Approximate values: calculated results with some random noise added.

The table lists the approximate r2SCAN with HSE06 band edges hole Schottky barrier for the largely disordered LuTi–Al2O3 interface, with 7 O/nm² at the interface (remark: a learned potential made the glass; doubtful) as 5.37 eV.
When the crystalline Nb3W–HfSiO4 interface, with 7 O/nm² at the interface (remark: a learned potential made the glass) is treated with approximate r2SCAN, the rigid work of separation is about 1.86 J/m².
As for Sc in place of Al or Ga at the interface of AlAs on GaAs(001) (1.56×10¹⁴ per cm²), the energy of segregation to the interface from within AlAs with approximate HSE06 comes out at about -0.03 eV.
As for the SnWO4 (010)/NiWO4 (120) heterointerface, the conduction band offset ΔE_c (positive if lower in NiWO4) with approximate r2SCAN+rVV10 with HSE06 band edges comes out at -0.5 eV.
The metastable (2-/3-) defect level below the bottom of the conduction band obtained with approximate HSE06 for the complex formed by the titanium vacancy and a niobium-on-titanium substitution in anatase (TiO2) is about 2.49 eV.
With approximate PBE0, the (1-/2-) defect level above the top of the valence band for In on Hf's site next to a vacancy of O in monoclinic HfO2 (P21/c) is about 5.43 eV.
Entry for the K0.5Na0.5TaO3/PbHf0.5Ti0.5O3 interface, strained to PbHf0.5Ti0.5O3 (001): approximate dielectric-dependent hybrid+SOC valence band offset ΔE_v (positive if lower in PbHf0.5Ti0.5O3) = -1.0 eV.
For the complex formed by a gallium-on-magnesium substitution and a gallium-on-magnesium substitution in rock-salt MgO, the pair binding energy for (Ga(Mg)-Ga(Mg))^0 from Ga(Mg)^1- + Ga(Mg)^1+ (energy released on pairing) at the approximate PBE0 level of theory is about 0.1 eV.
We consider Si on C's site next to Si on C's site in 4H-SiC (P63mc), for which the approximate HSE06 pair binding energy for (Si(C)-Si(C))^1+ from Si(C)^0 + Si(C)^1+ (energy released on pairing) is 0.98 eV.
Evaluating the energy of segregation to the interface from within Al0.5Ga0.5As for Bi substituting for As at the Al0.5Ga0.5As/GaAs(001) heterointerface (0.78×10¹⁴ cm⁻²) with approximate r2SCAN gives about -0.2 eV.
The conduction band offset ΔE_c (positive if lower in Li2S) obtained with approximate r2SCAN+rVV10 with HSE06 band edges for the Lu2Ti2O7 (110)/Li2S (110) heterointerface is -1.67 eV.
For Si on Sb's site next to a vacancy of Ga in zinc-blende GaSb (F-43m) (remark: Si_Sb–v_Ga can rearrange into a lower defect), the (2-/3-) defect level above the top of the valence band expected from approximate HSE06 is about 0.73 eV.
